Estimates from a network trained on simulations (not simulated directly)

ML-HSE06+SOC run on Al0.9375Ga0.0625As0.5P0.5/GaAs0.4375Sb0.5625 on In0.125Ga0.875Sb(001) (remark: this method failed a lab check) finished: valence band offset E_v(Al0.9375Ga0.0625As0.5P0.5) − E_v(GaAs0.4375Sb0.5625) = -0.72 eV